Estimated by a model fitted to DFT

At the estimated r2SCAN+rVV10 level, β′-TaRu(101)/CaCu5-type ThIr$_5$(10$\bar{1}$0) shows an ideal work of separation (W$_{sep}$) of 5.13 J m⁻².
According to estimated r2SCAN+rVV10, CsCl-type HoHg(111)/B2 HoMg(100) has an ideal work of separation (W$_{sep}$) of 2.32 J m⁻².
At the estimated r2SCAN+rVV10 level, trigonal Ti$_2$O(0001)/matlockite-type PbBrF(001) (remark: this method failed a lab check: work of separation) shows an ideal work of separation (W$_{sep}$) of 1.57 J m⁻².
According to estimated r2SCAN+rVV10, SiC(110) (F$\bar{4}$3m)/monoclinic HgCdO$_2$(11$\bar{1}$) has an ideal work of separation (W$_{sep}$) of 2.64 J m⁻².
At the estimated r2SCAN+rVV10 level, tetragonal FeNi(101)/bcc Cs(111) shows an ideal work of separation (W$_{sep}$) of 0.83 J m⁻².
According to estimated r2SCAN+rVV10, hexagonal ZrNi$_3$(10$\bar{1}$0)/fcc Th(110) has an ideal work of separation (W$_{sep}$) of 3.71 J m⁻².
At the estimated r2SCAN+rVV10 level, fcc Al(100)/wurtzite CuI(10$\bar{1}$0) (remark: this method failed a lab check: work of separation) shows an ideal work of separation (W$_{sep}$) of 0.8 J m⁻².
At the estimated r2SCAN+rVV10 level, cubic HfO$_2$(110)/c-BN(110) shows an ideal work of separation (W$_{sep}$) of 2.49 J m⁻².
At the estimated r2SCAN+rVV10 level, monoclinic CuAl(001)/L12 HfIr$_3$(100) shows an ideal work of separation (W$_{sep}$) of 6.06 J m⁻².
At the estimated r2SCAN+rVV10 level, cubic YH$_2$(111)/cubic NiAl(110) shows an ideal work of separation (W$_{sep}$) of 1.86 J m⁻².
According to estimated r2SCAN+rVV10, cubic LaSn$_3$(110)/antifluorite Ir$_2$P(110) has an ideal work of separation (W$_{sep}$) of 2.78 J m⁻².
According to estimated r2SCAN+rVV10, hexagonal Cd(10$\bar{1}$1)/hexagonal AlB$_2$(0001) has an ideal work of separation (W$_{sep}$) of 1.45 J m⁻².
At the estimated r2SCAN+rVV10 level, K(110)/OsO$_2$(101) (remark: this method has passed no lab check, and failed one on pairs that react) shows a separation work of 1.16 J m⁻².
At the estimated r2SCAN+rVV10 level, body-centered tetragonal In(101)/hexagonal Ta$_4$AlC$_3$(0001) shows an ideal work of separation (W$_{sep}$) of 3.02 J m⁻².
According to estimated r2SCAN+rVV10, Pm-3m TmIn3(100) on P63/mmc LiNbO2(0001) (remark: this method failed a lab check: work of separation) has an ideal work of separation (W$_{sep}$) of 1.02 J m⁻².
According to estimated r2SCAN+rVV10, orthorhombic YSi(010)/cubic CaS(100) (remark: this method failed a lab check: work of separation) has an ideal work of separation (W$_{sep}$) of 0.64 J m⁻².